| Formula | Space group | Method | Efficiency of an ideal solar cell 0.5 μm thick by direct absorption [%] |
|---|---|---|---|
| Zr3V4Si2Sn6Se22 | P1 | ML-r2SCAN shifted to the HSE06 gap | 26.8 |
| UCs2OI5 | I4mm | ML-r2SCAN+U shifted to the HSE06 gap | 8.6 |
| CdCs2Cl2F2 | I4/mmm | ML-r2SCAN shifted to the HSE06 gap | 0.0 |
| VTaO4 | I4_1md | ML-r2SCAN shifted to the HSE06 gap | 5.8 |
| NbCsOBr4 | C2 | ML-r2SCAN+rVV10 shifted to the HSE06 gap | 5.8 |
| K2Bi2As3PbO3 | C2/m | ML-r2SCAN shifted to the HSE06 gap | 11.0 |
| AlGaHgTe4 | I-4 | ML-r2SCAN shifted to the HSE06 gap+SOC | 25.4 |
| CuTi2Na3Se6 | C2/m | ML-r2SCAN shifted to the HSE06 gap | 27.5 |
| C20H24N2O14Tl2 | P2 | ML-r2SCAN+rVV10 shifted to the HSE06 gap | 0.1 |
| In3OF11 | P21 | ML-r2SCAN+U+rVV10 shifted to the HSE06 gap | 0.1 |
| Mo2Ag3Cr8O18 | P-1 | ML-r2SCAN+U shifted to the HSE06 gap | 18.7 |
| Sr2SbBr | P3m1 | ML-r2SCAN+rVV10 shifted to the HSE06 gap | 22.2 |
| NiMgGd2O6 | C2/m | ML-r2SCAN+U shifted to the HSE06 gap | 3.8 |
| MgSiO3 | Fmmm | ML-r2SCAN shifted to the HSE06 gap | 0.0 |
| Fr2Na2P2S6 | C2/m | ML-r2SCAN+rVV10 shifted to the HSE06 gap | 0.2 |
| Pd2Fr5F13 | C2/m | ML-r2SCAN shifted to the HSE06 gap | 0.1 |
| Ga3AsS3 | Pc | ML-r2SCAN shifted to the HSE06 gap+SOC | 13.9 |
| PuInPb2Br8 | P2/m | ML-r2SCAN+rVV10 shifted to the HSE06 gap | 5.3 |
| CdSi2BiBr4O2F5 | P-1 | ML-r2SCAN+rVV10 shifted to the HSE06 gap | 0.0 |
| Tm2YLi2KS6 | P1 | ML-r2SCAN shifted to the HSE06 gap | 0.1 |
| ReCs2IBr5 | I4mm | ML-r2SCAN shifted to the HSE06 gap+SOC | 8.1 |
| IrSnTlBr6 | C2 | ML-r2SCAN+U+rVV10 shifted to the HSE06 gap | 9.0 |
| ZrF4 | P2/c | ML-r2SCAN+rVV10 shifted to the HSE06 gap | 0.0 |
| ZnGeTeO6 | P-31c | ML-r2SCAN shifted to the HSE06 gap | 0.2 |